Surrogate-model predictions

Formula & Method & Remark & W_sep [J m⁻²] \\
\hline
δ-UO3 (100) deposited on monoclinic Al2O3 (100) & ML-r²SCAN+rVV10 & - & 0.61 \\
cubic TaC (100) deposited on layered antiperovskite Na4OI2 (001) & ML-r²SCAN+rVV10 & this method failed a lab check: work of separation & 0.41 \\
Sn (100)/ThO2 (111) (fluorite structure) & ML-r²SCAN+rVV10 & this method failed a lab check: a work of adhesion's change between two substrates & 0.47 \\
orthorhombic Cs2Se3 (110) deposited on hexagonal CdS (10-10) & ML-r²SCAN+rVV10 & - & 0.47 \\